# Surrogate-model predictions for possibly hypothetical materials (not calculations)

[ML-r²SCAN on a learned potential's paths] Sm2Mn2Fe15 (#166), Mn(i) migration, path: the easiest: barrier height for migration = 0.69 eV
[ML-r²SCAN on a learned potential's paths] monoclinic HoP5O14 (#15), oxygen vacancy hopping, ion charge: -2, path: the easiest: barrier height for migration = 1.06 eV
[ML-HSE06 on a learned potential's paths] SrMgSi2O6 (#15), silicon vacancy hopping, ion charge: 2, path: the easiest: barrier height for migration = 1.71 eV
[ML-r²SCAN on a learned potential's paths] ScTi3O8 (#2), scandium vacancy hopping, ion charge: 2, path: the easiest: barrier height for migration = 1.81 eV